Estimated by a model fitted to DFT

crystal	theory	remark	work of separation [J/m²]
cubic MgAg(110)/cubic ZrMo2(110) interface	surrogate r2SCAN+rVV10	-	2.83
face-centered cubic Pb(100)/pyrochlore Bi2Ir2O7(100) interface	surrogate r2SCAN+rVV10	-	1.11
tetragonal Sn(101)/NaCl-type ThSe(100) interface	surrogate r2SCAN+rVV10	-	1.47
CrSi2-type TaGe2(10-10)/tetragonal CdSiAs2(110) interface	surrogate r2SCAN+rVV10	this method failed a lab check: work of separation	1.53
Fm-3m Pb(111) on P-31m Ta2N(10-10)	surrogate r2SCAN+rVV10	-	2.19
P6/mmm LaCu2(10-11) on Fm-3m Ni(111)	surrogate r2SCAN+rVV10	-	3.39
hexagonal LaCu2(10-10)/orthorhombic Si2N2O(110) interface	surrogate r2SCAN+rVV10	this method failed a lab check: work of separation	2.36
F-43m AlAs(110) on R3m InSe(0001)	surrogate r2SCAN+rVV10	-	0.17
tetragonal YSi2(001)/hexagonal HfB2(0001) interface	surrogate r2SCAN+rVV10	-	4.33
orthorhombic BaCO3(101)/tetragonal BiOBr(001) interface	surrogate r2SCAN+rVV10	-	0.24
orthorhombic PrScO3(101)/tetragonal Ba2CaWO6(001) interface	surrogate r2SCAN+rVV10	-	2.32
hexagonal Ta4AlC3(0001)/Cu3Au-type HfIr3(100) interface	surrogate r2SCAN+rVV10	-	6.84